| Crystal | Symmetry | System | Theory | Result |
|---|---|---|---|---|
| Ti17O24S6 | Cc | - | ML-r2SCAN+U | conduction-band effective mass 7.3 mₑ |
| AlRe4Si2B3Rh8 | C2/c | (100) surface | ML-RPBE | RPBE adsorption energy of H -0.41 eV |